Estimated by a model fitted to DFT

Within ML-r2SCAN+rVV10, P-3m1 Hf2N2S(01-11) on C2/c SrGa4O7(100) is found to have a work of separation of 1.6 J/m².

Within ML-r2SCAN+rVV10, the cubic BaMoO3 (110)/cubic LaPt2 (110) interface is found to have a work of separation of 1.9 J/m².

Within ML-r2SCAN+rVV10, the TaN (11-20) (P-6m2)/tetragonal TaRu (110) interface is found to have a work of separation of 4.4 J/m².

the cubic antiperovskite Na3OCl (110)/orthorhombic LaGaO3 (001) interface was studied in ML-r2SCAN+rVV10, where its work of separation equals 0.8 J/m².

the cubic LaPd3 (100)/rhombohedral LaAlO3 (01-12) interface was studied in ML-r2SCAN+rVV10 (remark: this method failed a lab check: work of separation), where its work of separation equals 1.2 J/m².

the orthorhombic V2B3 (010)/L12 ThRh3 (100) interface was studied in ML-r2SCAN+rVV10, where its work of separation equals 7.2 J/m².

P63/mmc Ta2AlC(0001) on P41212 TeO2(100) was studied in ML-r2SCAN+rVV10 (remark: this method failed a lab check: work of separation), where its work of separation equals 4.8 J/m².

Cmcm ZrGe2(010) on P4/nmm TmOI(001) was studied in ML-r2SCAN+rVV10 (remark: this method failed a lab check: work of separation), where its work of separation equals 0.9 J/m².

Within ML-r2SCAN+rVV10, the cubic AgBr (110)/tetragonal CuGaSe2 (110) interface is found to have a work of separation of 0.7 J/m².

the GdFeO3-type SrRuO3 (010)/cubic ZnTe (100) interface was studied in ML-r2SCAN+rVV10 (remark: this method failed a lab check: work of separation), where its work of separation equals 0.9 J/m².

Within ML-r2SCAN+rVV10, Pm-3m LaZn(100) on Fm-3m DyH2(111) is found to have a work of separation of 1.5 J/m².

the trigonal Sc2C (0001)/cubic CoAl (110) interface was studied in ML-r2SCAN+rVV10, where its work of separation equals 3.6 J/m².

the Zn (0001)/rock salt-structured MgO (001) interface was studied in ML-r2SCAN+rVV10 (remark: this method failed a lab check: a work of adhesion's change between two substrates), where its work of separation equals 0.5 J/m².

Within ML-r2SCAN+rVV10, the tetragonal FeNi (001)/rhombohedral Bi (01-12) interface is found to have a work of separation of 2.4 J/m².

Within ML-r2SCAN+rVV10, the hexagonal Zr3Al3C5 (0001)/ζ-Fe2N-type W2C (101) interface is found to have a work of separation of 3.6 J/m².

Within ML-r2SCAN+rVV10, Ag(001) on TaSi2(10−11) (C40 structure) (remark: this method has passed no lab check, and failed one on pairs that react) is found to have a work of separation of 2.3 J/m².

Within ML-r2SCAN+rVV10, the Sn (100)/molybdenum disilicide-structured WSi2 (101) interface (remark: this method has passed no lab check, and failed one on pairs that react) is found to have a work of separation of 1.7 J/m².

Within ML-r2SCAN+rVV10, the CsCl-type YbPd (110)/CdI2-type PdTe2 (0001) interface is found to have a work of separation of 2 J/m².

Within ML-r2SCAN+rVV10, the MgCu2-type NdPt2 (110)/trigonal Sb2Te (0001) interface is found to have a work of separation of 1.7 J/m².

Within ML-r2SCAN+rVV10, the hexagonal CrSb (0001)/SiO2 (001) (I-42d) interface (remark: this method failed a lab check: work of separation) is found to have a work of separation of 1.9 J/m².

the monoclinic HfTe3 (001)/hexagonal Hf2S (0001) interface was studied in ML-r2SCAN+rVV10, where its work of separation equals 2.5 J/m².

the tetragonal FeNi (101)/tetragonal CuAlS2 (101) interface was studied in ML-r2SCAN+rVV10 (remark: this method failed a lab check: work of separation), where its work of separation equals 1.7 J/m².

R-3m KErTe2(10-14) on Fm-3m CdF2(110) was studied in ML-r2SCAN+rVV10, where its work of separation equals 0.9 J/m².

Within ML-r2SCAN+rVV10, the orthorhombic CaTi2O4 (010)/α-V3S (101) interface is found to have a work of separation of 2.6 J/m².

the cubic BaF2 (111)/rhombohedral MgPSe3 (0001) interface was studied in ML-r2SCAN+rVV10, where its work of separation equals 0.2 J/m².

the hexagonal Ho (10-10)/hexagonal InN (10-10) interface was studied in ML-r2SCAN+rVV10 (remark: this method failed a lab check: work of separation), where its work of separation equals 3.3 J/m².

the tetragonal SrGa4 (103)/chalcopyrite MgGeAs2 (110) interface was studied in ML-r2SCAN+rVV10 (remark: this method failed a lab check: work of separation), where its work of separation equals 1 J/m².

Within ML-r2SCAN+rVV10, the B1 NdSb (100)/tetragonal K2MgH4 (001) interface (remark: this method failed a lab check: work of separation) is found to have a work of separation of 0.3 J/m².

the tetragonal Mo2N (100)/face-centered cubic Pt (110) interface was studied in ML-r2SCAN+rVV10, where its work of separation equals 4 J/m².

Within ML-r2SCAN+rVV10, the tetragonal LaOF (001)/cubic GeTe (110) interface is found to have a work of separation of 0.4 J/m².

Within ML-r2SCAN+rVV10, the MAX-phase Zr2InN (0001)/cubic LaCd (110) interface is found to have a work of separation of 2.5 J/m².

the trigonal Ti2O (01-11)/trigonal Te (10-10) interface was studied in ML-r2SCAN+rVV10 (remark: this method failed a lab check: work of separation), where its work of separation equals 2.2 J/m².